ML-r2SCAN with HSE06 band edges gives Si on P's site in BaP8 in P-1 (remark: further charges may be stable) a transition level above valence band (0/-1) of 0.43 eV.
ML-r2SCAN gives Sc₄Mn₃Se (scandium manganese selenide) in R3̄m, No. 166 a shear modulus of 37.6 GPa.
ML-G0W0 with spin-orbit coupling predicts that CaHfSe₃ (calcium hafnium selenide) in Pmm2, No. 25 has an estimated band gap of 1.52 eV.
ML-r2SCAN predicts that the (112) facet of Ti₅S₄ (titanium sulfide) in Pnma, No. 62 has a work function of 3.63 eV.
ML-HSE06 gives the (02-21) surface of BaSnOF4 in R3 (from the bulk band edges) an ionization energy of 9.03 eV.
ML-HSE06 gives SrVF₅ (strontium vanadium fluoride) in P2₁2₁2₁, No. 19 an electronic permittivity of 2.27.
ML-r2SCAN+rVV10 with HSE06 band edges predicts that I41/a SrMoO4(001) on I-42d MgGeP2(001) has a valence offset (film less substrate) of -3.75 eV.
ML-r2SCAN+rVV10 gives amorphous C66B20Si14 at 2.106 g/cm³ (remark: a learned potential made the glass) a formation energy of 0.47 eV/atom.
ML-r2SCAN gives Pt solute in Ir at 900 K a free energy of segregation to grain boundaries of -0.30 eV.
ML-r2SCAN+rVV10 with HSE06 band edges gives a rhombohedral KYS₂(101̄4)/monoclinic Cu₂GeSe₃(010) junction a valence offset (film less substrate) of -1.47 eV.
ML-r2SCAN+rVV10 with HSE06 band edges gives a selenium-site vacancy in ZnTeSe₂ in I4̄3m, No. 217 (at the allowed chemical potentials that minimize its formation energy) (remark: further charges may be stable) a formation energy with Fermi level in mid gap of 1.38 eV.
ML-r2SCANh predicts that Ta₂O₅ (tantalum oxide) in Pnma, No. 62 has an electronic permittivity of 4.16.